# ML estimates for known or invented materials (not calculations)

With ML-r2SCAN+rVV10, we obtain for Hg2AsI (space group I-42d, No. 122) an effective hole mass of 0.7 m₀.

Calculations on ordered NbI0.5Br2.5 (space group P1, No. 1) with ML-r2SCAN+U+rVV10 yield an effective hole mass of 5 m₀.

With ML-r2SCAN+U+rVV10, we obtain for ordered K0.25Rb1.75MnSnCl6 (space group C2, No. 5) an effective hole mass of 1.9 m₀.

Calculations on KSc2F7 (space group Cmmm) with ML-DFT (r2SCAN) yield an effective hole mass of 7 m₀.